Estimates from a network trained on simulations for possibly hypothetical materials (not calculations).

monoclinic Tl$_3$BSe$_3$ (P2$_1$/m)
functional: ML-r2SCAN
m$_{pol}$ (holes): 0.6 m_0

rhombohedral ZnCaS$_2$ (R$\bar{3}$m)
functional: ML-r2SCAN+rVV10 and r2SCAN
m$_{pol}$ (holes): 1.0 m_0

tetragonal MgCdGe$_2$P$_4$ (I$\bar{4}$)
functional: ML-r2SCAN
m$_{pol}$ (holes): 0.35 m_0

monoclinic Na$_3$In$_8$HN$_8$ (Pm)
functional: ML-r2SCAN
m$_{pol}$ (holes): 2.2 m_0

SrNb2O4 (Fmmm)
functional: ML-r2SCAN
m$_{pol}$ (holes): 0.7 m_0

tetragonal Sr$_2$Ca$_2$Sb$_2$O (I4/mmm)
functional: ML-r2SCAN+rVV10 and r2SCAN
m$_{pol}$ (holes): 0.5 m_0

rhombohedral Th$_3$PuO$_8$ (R$\bar{3}$m)
functional: ML-r2SCAN
m$_{pol}$ (holes): 5 m_0

monoclinic SiAs$_2$S$_5$ (P2$_1$/c)
functional: ML-r2SCAN+rVV10 and r2SCAN
m$_{pol}$ (holes): 2.1 m_0

monoclinic BaLa$_2$YAsS$_4$ (C2/m)
functional: ML-r2SCAN+rVV10 and r2SCAN
m$_{pol}$ (holes): 1.0 m_0

orthorhombic Ba$_2$ScGaAs$_4$S$_9$ (Cmc2$_1$)
functional: ML-r2SCAN
m$_{pol}$ (holes): 1.9 m_0

orthorhombic Ca$_2$Sc$_4$FeB$_2$S$_{12}$ (Pmn2$_1$)
functional: ML-r2SCAN+rVV10 and r2SCAN
m$_{pol}$ (holes): 6 m_0

triclinic LuIn$_4$Sb$_3$O$_{12}$ (P$\bar{1}$)
functional: ML-r2SCAN
m$_{pol}$ (holes): 6 m_0